Predictions of a model fitted to DFT for possibly hypothetical materials (not simulated directly)

| formula | symmetry | case | functional | result |
|---|---|---|---|---|
| LaBiO3 | R-3 | at 300 K | ML-r²SCAN | isotopically pure lattice thermal conductivity 2.2 W/(m K) |
| GeO | Imm2 | - | ML-r²SCAN | mean lattice thermal conductivity with one isotope of each element at 300 K by the Boltzmann equation in r2SCAN 13 W/(m K) |
| CsP2 | I4122 | temperature: 300 | ML-r2SCAN+rVV10 | mean lattice thermal conductivity with one isotope of each element at 300 K by the Boltzmann equation in r2SCAN 0.7 W/(m K) |
| ordered BeS0.8Se0.2 | I-4 | temperature: 300 | ML-r2SCAN+rVV10 | mean lattice thermal conductivity with one isotope of each element at 300 K by the Boltzmann equation in r2SCAN 73 W/(m K) |
| Mg2CuSr2P3 | P63/mmc | at 300 K | ML-r²SCAN | isotopically pure lattice thermal conductivity 5 W/(m K) |
| PtO2 | P21/c | at 300 K | ML-r²SCAN | isotopically pure lattice thermal conductivity 91 W/(m K) |
| UIrO4 | Pm | at 300 K | ML-r²SCAN | isotopically pure lattice thermal conductivity 13 W/(m K) |
| YRhMnSe4 | Cm | at 300 K | ML-r²SCAN | isotopically pure lattice thermal conductivity 1.4 W/(m K) |
| CuAg3S2 | R-3m | at 300 K | ML-r²SCAN | isotopically pure lattice thermal conductivity 1.1 W/(m K) |
| Ba6As2PN9 | Cmc21 | temperature: 300 | ML-r²SCAN | mean lattice thermal conductivity with one isotope of each element at 300 K by the Boltzmann equation in r2SCAN 1.2 W/(m K) |
| BaMn(PO4)2 | P-3 | at 300 K | ML-r2SCAN+U | isotopically pure lattice thermal conductivity 4 W/(m K) |
| Ta2Au3Cs3Se8 | R3m | temperature: 300 | ML-r²SCAN | mean lattice thermal conductivity with one isotope of each element at 300 K by the Boltzmann equation in r2SCAN 0.29 W/(m K) |
| TmCuSb2Os2S4 | P21/c | at 300 K | ML-r²SCAN | isotopically pure lattice thermal conductivity 2.7 W/(m K) |
| NaCuZrS3 | Cmcm | - | ML-r2SCAN+rVV10 | mean lattice thermal conductivity with one isotope of each element at 300 K by the Boltzmann equation in r2SCAN 2.3 W/(m K) |
| ordered ZnTe0.25Se0.5S0.25 | R3m | temperature: 300 | ML-r²SCAN | mean lattice thermal conductivity with one isotope of each element at 300 K by the Boltzmann equation in r2SCAN 11 W/(m K) |
| NaCa3GdP3O12F | P1 | at 300 K | ML-r²SCAN | isotopically pure lattice thermal conductivity 1.5 W/(m K) |
| Cd4Zr3GeF24 | P2221 | at 300 K | ML-r2SCAN+U | isotopically pure lattice thermal conductivity 1.1 W/(m K) |
| SrCu2SiTeSe3 | Cm | at 300 K | ML-r²SCAN | isotopically pure lattice thermal conductivity 1.0 W/(m K) |
| CdAl2GeN4 | P31 | - | ML-r2SCAN+rVV10 | mean lattice thermal conductivity with one isotope of each element at 300 K by the Boltzmann equation in r2SCAN 37 W/(m K) |
| Na2PtS2 | Cmc21 | temperature: 300 | ML-r²SCAN | mean lattice thermal conductivity with one isotope of each element at 300 K by the Boltzmann equation in r2SCAN 2.9 W/(m K) |
| MgCu2GeSeS3 | P-1 | temperature: 300 | ML-r2SCAN+rVV10 | mean lattice thermal conductivity with one isotope of each element at 300 K by the Boltzmann equation in r2SCAN 4 W/(m K) |
| RbTe | I4/mcm | at 300 K | ML-r2SCAN+rVV10 | isotopically pure lattice thermal conductivity 0.7 W/(m K) |
| Ga4ZnAs4Te | P63/mmc | at 300 K | ML-r²SCAN | isotopically pure lattice thermal conductivity 11 W/(m K) |
| ordered Bi2Te1.5S1.5 | Cm | - | ML-r²SCAN | mean lattice thermal conductivity with one isotope of each element at 300 K by the Boltzmann equation in r2SCAN 1.3 W/(m K) |
| MnGeTe2 | R-3m | - | ML-r2SCAN+rVV10 | mean lattice thermal conductivity with one isotope of each element at 300 K by the Boltzmann equation in r2SCAN 1.8 W/(m K) |
| SnGa2ZnP4 | P21 | at 300 K | ML-r2SCAN+rVV10 | isotopically pure lattice thermal conductivity 51 W/(m K) |
| PbTi3O7 | C2/c | - | ML-r²SCAN | mean lattice thermal conductivity with one isotope of each element at 300 K by the Boltzmann equation in r2SCAN 2.8 W/(m K) |
| Na2Sn2Se3 | Cc | at 300 K | ML-r²SCAN | isotopically pure lattice thermal conductivity 0.5 W/(m K) |
| GaCsTe2 | P21/m | at 300 K | ML-r2SCAN+rVV10 | isotopically pure lattice thermal conductivity 0.5 W/(m K) |
| BiCu2Rb4Sb | P312 | at 300 K | ML-r²SCAN | isotopically pure lattice thermal conductivity 0.5 W/(m K) |
| NaCaMgCrSi4O12 | P1 | at 300 K | ML-r2SCAN+U | isotopically pure lattice thermal conductivity 5 W/(m K) |
| K2HBiO3 | Pnma | - | ML-r²SCAN | mean lattice thermal conductivity with one isotope of each element at 300 K by the Boltzmann equation in r2SCAN 1.1 W/(m K) |